Estimates from a network trained on simulations for real and hypothetical materials (not simulated directly):

| compound | symmetry | system | method | remark | result |
|---|---|---|---|---|---|
| GaAs0.875P0.125/In0.1875Al0.5625Ga0.25As0.4375Sb0.5625 on GaAs(001) | - | - | ML-HSE06 with spin–orbit coupling | this method failed a lab check | conduction band offset (In0.1875Al0.5625Ga0.25As0.4375Sb0.5625 relative to GaAs0.875P0.125) 0.1 eV |
| yttrium ruthenium antimonide (Y5Ru2Sb) | I4/mcm | - | ML-r2SCAN | - | estimated band gap 0.0 eV |
| BaAu2In2 intermetallic | C2/m | - | ML-r2SCAN | - | compression modulus 54 GPa |
| FeS2 | Pa-3 | (210) surface | ML-r2SCAN | - | surface energy 1.5 J/m² |
| Hf2Cu on Ga2AsSb(110) | - | - | ML-r2SCAN | - | interface energy E_int 0.0 J/m² |
| Ag1 Cu1 Si1 Te4 Zn1 | I-4 | - | ML-r2SCAN+rVV10 | - | κL (avg., isotopically pure, 300 K, r2SCAN-BTE) 2.9 W/(m K) |
| Al1 Ga1 S8 Sb2 | C2 | - | ML-optB86b-vdW | - | formation energy per atom -0.4 eV/atom |
| K2Cd(N3)4 | C2/m | - | ML-G0W0 with spin-orbit coupling | - | estimated band gap 5.9 eV |
| magnesium rhodium tin silicide (Mg4Rh2SnSi) | P-6m2 | - | ML-r2SCAN | - | formation energy per atom -0.5 eV/atom |
| NiAl (110)/1L-WSe2 contact | - | - | ML-r2SCAN+rVV10 | - | unrelaxed W_sep 0.6 J/m² |
| silver (Ag) | - | dilute Cr solute | ML-r2SCAN | - | heat of solution with respect to the pure elemental solute 0.7 eV |
| a-HfSiO4 with a CoTi metal gate | - | - | ML-r2SCAN | a learned potential made the glass; this method failed a lab check | effective gate work function φm,eff 4.0 eV |
| Y2MgZn4 intermetallic | C2/m | - | ML-r2SCAN | - | formation energy per atom -0.3 eV/atom |
| mercury magnesium zinc telluride (HgMgZn2Te4) | I-42m | - | ML-r2SCAN+rVV10 | - | formation energy per atom -0.6 eV/atom |
| lead hafnium oxide (PbHf2O5) | Pmmn | - | ML-r2SCAN | - | G-modulus 48 GPa |
| As (0001)/1L-GaS contact | - | - | ML-r2SCAN+rVV10 with HSE06 band edges | this method failed a lab check | electron barrier height 0.8 eV |
| Br2 H8 N2 O2 Zn11 | P-1 | - | ML-r2SCAN+rVV10 | - | electron effective mass m* 0.4 m_0 |
| NaPr2(SiN2)2F3 | C2/c | Na and Pr on each other's sites, charge: 0 | ML-r2SCAN | - | energy required to interchange two atoms on nearby lattice sites 1.4 eV |
| ZrSiS/1L-HfSe2 contact | - | - | ML-r2SCAN+rVV10 with HSE06 band edges | this method failed a lab check | electron barrier height 0.3 eV |
| amorphous Si0.51Sc0.19Y0.16Mg0.14O1.69 | - | - | an ML model of a learned potential | - | ρ_mass 3.2 g/cc |
| R-3m Bi2Se3(0001) on C2/m MnPS3(001), fit 2 | - | - | ML-r2SCAN+rVV10 with HSE06 band edges | - | valence band offset (Bi2Se3 relative to MnPS3) 0.9 eV |
| In2NbCl6 | I4/mmm | - | ML-r2SCAN+rVV10 | - | hole effective mass mp* 4 m_0 |
| Sc5Mg2Pd2Ni intermetallic | P4/mbm | - | ML-r2SCAN | - | estimated band gap 0.0 eV |
| Ni(111) on LaScO3(001) (orthorhombic perovskite structure) | - | - | ML-r2SCAN+rVV10 with HSE06 band edges | - | electron barrier height 2.5 eV |
| BaSO4 | Pnma | (110) surface, from the bulk band edges | ML-HSE06 | - | ionization energy 8.2 eV |
| Ba5Ga6O14 | P21/c | La on Ba's site | ML-r2SCAN with HSE06 band edges | further charges may be stable | donor level (+/0) above Ev 4.6 eV |
| Se7 Si4 Te1 | P2 | - | ML-r2SCAN and PBEsol+U | - | static dielectric constant ε0 8 |
| Fe4Rh3Al intermetallic | Pmmm | - | ML-r2SCAN | - | formation energy per atom -0.4 eV/atom |
| hexagonal VB2 (10-11) grown on tetragonal InGaAs2 (100) [zincblende (110)] | - | - | ML-r2SCAN+rVV10 | this method failed a lab check | interface separation energy 1.3 J/m² |
| yttrium tantalum oxide (Y3TaO7) | P-1 | (-112) face, from the bulk band edges | ML-HSE06 | - | ionization energy 7.4 eV |
| Sr3Mg2Zn11In3 | P4/mmm | - | ML-r2SCAN | - | formation energy per atom -0.2 eV/atom |
| monolayer ZrS2 on Ag(111) | - | - | ML-r2SCAN+rVV10 | - | unrelaxed W_sep 0.9 J/m² |